# Output of a DFT surrogate for possibly hypothetical materials (not simulated directly)

Within ML-r2SCAN+rVV10, Au3 Hf2 in Pmmn is found to have a bulk modulus B_0 of 168 GPa. Within ML-r2SCAN+rVV10, rock-salt MgO (100) deposited on trigonal Pd3P2S8 (0001) (remark: this method failed a lab check) is found to have a W_sep of 0.19 J m⁻².